Surrogate-model predictions

With ML-predicted r2SCAN+rVV10, we obtain for P213 PdGa(100) on P4/mbm YB4(001) a work of separation W_sep of 2.77 J m⁻².
With ML-predicted r2SCAN+rVV10, we obtain for Pa-3 PdSb2(110) on Fm-3m NaI(100) (remark: this method failed a lab check: work of separation) a work of separation W_sep of 0.37 J m⁻².
With ML-predicted r2SCAN+rVV10, we obtain for the rhombohedral Bi4Se3(0001)/α-Pt2Si(112) interface a work of separation W_sep of 1.08 J m⁻².
Calculations on the TaSi2(10−11) (C40 type)–Sr(111) interface with ML-predicted r2SCAN+rVV10 (remark: this method has passed no lab check, and failed one on pairs that react) yield a work of separation W_sep of 1.98 J m⁻².